LuTaTi2Cu2O10 (P2_1) | ML-DFT (r2SCAN) | r2SCAN-BTE orientationally averaged lattice thermal conductivity at 300 K in the isotopically pure limit 3.3 W/(m·K)
Zr3Ga8SiO20 (P-1), at 300 K | ML-r2SCAN+U | lattice thermal conductivity κ_l in the absence of isotopic disorder 4.3 W/(m·K)
CoNbO4 (C2/m), N substituting for O (N(O)) | ML-r2SCAN with HSE06 band edges (remark: further charges may be stable) | acceptor ionization energy (-/0) 2.13 eV
Al2SiTe (I-42d), F substituting for Te (F(Te)), growth conditions giving the lowest defect formation energy | ML-r2SCAN+rVV10 with HSE06 band edges (remark: further charges may be stable) | energy of defect formation with the Fermi level at the gap centre 2.45 eV
Si5P3H (R3m) | ML-DFT (r2SCAN) (remark: without LO-TO splitting) | top zone-centre optical mode 1491 1/cm
Sc4C3 (I-43d), (100) surface, from the bulk band edges | ML-DFT (r2SCAN) | ionization energy 2.82 eV
PbHfO3/LaY0.75Sc0.25O3 heterojunction, coherently strained to (001)-oriented SrTiO3 | an ML model of a dielectric-dependent hybrid + SOC (remark: this method failed a lab check) | valence band offset of the first layer with respect to the second layer 0.75 eV
Ru2Si on InAs(110) | ML-DFT (r2SCAN) | γ_int 1.12 J m⁻²
a-Al2O3 with a TaW metal gate | ML-DFT (r2SCAN) (remark: a learned potential made the glass) | work of separation with slabs frozen at the interface geometry 2.92 J m⁻²
BaCr2RhO5 (Immm) | ML-DFT (r2SCAN) | ΔE_f -2.15 eV atom⁻¹
trivanadium silicide (Pm-3m) | ML-r2SCAN+rVV10, quasi-harmonic to first order | average linear CTE at 300 K (r2SCAN) 7.2 ppm/°C
Ni4RhTaO8 (Immm) | ML-r2SCAN+U and PBEsol+U | ion-clamped dielectric constant 6.19
Ta6Cr5Mn (Immm) | ML-DFT (r2SCAN) | shear modulus μ 81 GPa
Cs2SbO2F4 (I4/mmm) | ML-DFT (r2SCAN) | electron band mass 7.7 m_0
Ca2C2H (C2/c), (1 0 -2) face | ML-DFT (r2SCAN) | surface energy per unit area 0.65 J m⁻²
Cu(111) on Y2SiO5(−111) (X2 oxyorthosilicate structure) | ML-r2SCAN+rVV10 (remark: this method failed a lab check) | interface separation energy 0.99 J m⁻²